Properties predicted by machine learning.

Ga3AgCa2(0 0 1) slab (space group Cm) | ML-RPBE | O adsorption energy (RPBE) -1.22 eV
Ba2CBi (space group P1) | ML-r2SCAN (remark: without LO-TO splitting) | top zone-centre optical mode 1147 cm^-1
CaAuCd2 (space group Cmcm), (010) surface | ML-r2SCAN | vacuum work function 3.04 eV
Mg6Zn2Te3Se5 (space group Pmm2), neutral Te vacancy, Te-rich | ML-r²SCAN+rVV10 | defect formation energy 3.52 eV
Si4H6DyFO6(1 0 0) slab (space group P-1), from the bulk band edges | ML-r²SCAN+rVV10 (remark: 4f levels left out) | IP 7.64 eV
KTa2MoSi6N12 (space group P-62m) | ML-r2SCAN | shear modulus of elasticity 59 GPa
amorphous (Al2O3)0.25(HfO2)0.387(GeO2)0.362 | ML-r²SCAN with HSE06's shift (remark: a learned potential made the glass; this method failed a lab check) | predicted Tauc gap energy ET 5.20 eV
V2Mg2CaIO12 (space group C2) | ML-r²SCAN+U and HSE06 | ε(0) 10.3